# Output of a DFT surrogate

When interstitial Al in MgMo2O7 [P21/c] is calculated with an ML model of the study of a defect (r2SCAN, against HSE06's band edges) (remark: further charges may be stable), the mid-gap defect formation energy in the most favourable chemical-potential limit is 2.4 eV.
When Cl on O's site in Tl2TeO3 [P21/c] (in the growth that favours it most) is calculated with ML-r2SCAN+rVV10 with HSE06 band edges (remark: further charges may be stable), the defect formation energy E^f for a mid-gap Fermi level is 1.1 eV.
We ran an ML model of the study of a defect (r2SCAN, against HSE06's band edges) on the point defect Liᵢ in iridium diphosphide [Fdd2] (remark: further charges may be stable) and found that its mid-gap defect formation energy in the most favourable chemical-potential limit is 1.3 eV.
When the point defect V_{Ge} in BaIn₂Ge₄S₆ [Pbca] (in the growth that favours it most) is calculated with ML-r2SCAN with HSE06 band edges (remark: further charges may be stable), the defect formation energy E^f for a mid-gap Fermi level is 1.0 eV.
We ran ML-r2SCAN with HSE06 band edges on Cu vacancy in Cu2CdSiSe2S2 [C2] (in the growth that favours it most) (remark: further charges may be stable) and found that its defect formation energy E^f for a mid-gap Fermi level is 0.1 eV.
We ran an ML model of the study of a defect (r2SCAN+rVV10, against HSE06's band edges) on La on Au's site in Sr2AuP [P21/m] (remark: further charges may be stable) and found that its mid-gap defect formation energy in the most favourable chemical-potential limit is 2.7 eV.
We ran ML-r2SCAN with HSE06 band edges on Sn on Cu's site in Rb2Cu2SnTe4 [Fmm2] (in the growth that favours it most) (remark: further charges may be stable) and found that its defect formation energy E^f for a mid-gap Fermi level is 1.1 eV.
We ran ML-r2SCAN with HSE06 band edges on the point defect Br_{Se} in ScAs₃Se₆ [C2/c] (in the growth that favours it most) (remark: further charges may be stable) and found that its defect formation energy E^f for a mid-gap Fermi level is 0.7 eV.
We ran ML-r2SCAN with HSE06 band edges on the point defect Y_{Al} in YAl₃C₃ [P6₃/mmc] (in the growth that favours it most) (remark: further charges may be stable) and found that its defect formation energy E^f for a mid-gap Fermi level is 1.6 eV.
When Al on Mg's site in MgSc2S4 [Fd-3m] (in the growth that favours it most) is calculated with ML-r2SCAN with HSE06 band edges (remark: further charges may be stable), the defect formation energy E^f for a mid-gap Fermi level is -0.7 eV.
When the point defect O_{F} in MgTaO₃F [P1̄] (in the growth that favours it most) is calculated with ML-r2SCAN with HSE06 band edges (remark: further charges may be stable), the defect formation energy E^f for a mid-gap Fermi level is 0.5 eV.
We ran ML-r2SCAN+rVV10 with HSE06 band edges on Cl on S's site in In2S3 [P-1] (in the growth that favours it most) (remark: further charges may be stable) and found that its defect formation energy E^f for a mid-gap Fermi level is -0.5 eV.
We ran ML-r2SCAN+rVV10 with HSE06 band edges on the point defect S_{N} in BaY₂GeN₄ [Cmcm] (in the growth that favours it most) (remark: further charges may be stable) and found that its defect formation energy E^f for a mid-gap Fermi level is 1.8 eV.
We ran an ML model of the study of a defect (r2SCAN, against HSE06's band edges) on the point defect Mn_{Ge} in ordered Ge₀.₅Si₀.₅S₂ [I4̄] (remark: further charges may be stable) and found that its mid-gap defect formation energy in the most favourable chemical-potential limit is 1.1 eV.
When the point defect F_{S} in antimony oxysulfide [P1̄] (in the growth that favours it most) is calculated with ML-r2SCAN+rVV10 with HSE06 band edges (remark: further charges may be stable), the defect formation energy E^f for a mid-gap Fermi level is 0.1 eV.
We ran ML-r2SCAN+rVV10 with HSE06 band edges on the point defect Ho_{Rb} in RbHoS₂ [R3̄m] (in the growth that favours it most) (remark: further charges may be stable) and found that its defect formation energy E^f for a mid-gap Fermi level is -0.1 eV.